At the ML-r²SCAN+rVV10 level, Os(0001) on BaWO4(001) (scheelite structure) (remark: this method failed a lab check) shows a work of adhesion (capped at twice the metal surface energy) of 0.8 J m-2. According to ML-r²SCAN+rVV10, B-terminated TaB2(0001) (aluminium diboride type) with a Re(0001) overlayer (remark: this method failed a lab check) has a work of adhesion (capped at twice the metal surface energy) of 4.6 J m-2. According to ML-r²SCAN+rVV10, Pd(111) on Pd-ended PdCoO2(0001) (delafossite structure) (remark: this method failed a lab check) has a work of adhesion (capped at twice the metal surface energy) of 3.8 J m-2. According to ML-r²SCAN+rVV10, Cd(0001) on Sr-ended SrHfO3(010) (orthorhombic perovskite structure) (remark: this method failed a lab check) has a work of adhesion (capped at twice the metal surface energy) of 0.7 J m-2.